Estimated by a model fitted to DFT

| Crystal | Theory | Remark | Work of separation (WoS) [J/m^2] |
|---|---|---|---|
| P-62m Pt2Ge(10-10) covered by Pm-3m LuPd(111) | ML-r²SCAN+rVV10 | - | 3.95 |
| P63/mmc ZrNi3(10-10) covered by I41/amd Mo2N(100) | ML-r²SCAN+rVV10 | - | 3.9 |
| P212121 As2O5(100) covered by I-4 Ni3P(100) | ML-r²SCAN+rVV10 | this method failed a lab check: work of separation | 2.26 |
| Pnma YAlO3(001) on Ama2 Sr2GeSe4(100) | ML-r²SCAN+rVV10 | - | 0.74 |